Learned estimates of DFT results for real and hypothetical materials (not calculations).

We ran ML-r²SCAN+rVV10 on KRb2AgAsS13 (P-1) and found that its mean electron mass is 7.0 m_e.
When ZrRh(110) surface (Pm-3m, #221) is calculated with an ML model of the study of adsorption in HSE06+D4 (starting from r²SCAN's structures), the adsorption energy of F by HSE06+D4 is -2.38 eV.
We ran ML-r²SCAN+rVV10 with HSE06 band edges on Sr3P2O8(0001) on a LiF(100) substrate and found that its valence offset (film less substrate) is 3.00 eV.
We ran ML-r²SCAN on Na6Bi3OF19 (P-1, #2) (remark: without LO-TO splitting) and found that its top optical phonon is 663 cm-1.
When single-layer MoTe2 on a Pd(111) electrode is calculated with ML-r²SCAN+rVV10, the unrelaxed work of separation is 1.59 J/m².
We ran ML-r²SCAN on the (101) surface of Sr2Ca2Ga2Cu15Ir (P1) and found that its work function is 3.22 eV.
We ran ML-HSE on Cd4Se3S (P-43m, #215) and found that its predicted band gap is 1.64 eV.
We ran ML-r²SCAN on Sc2Ga3N5 (P2/m) and found that its mean linear thermal expansion at 300 K is 6.1 ppm/K.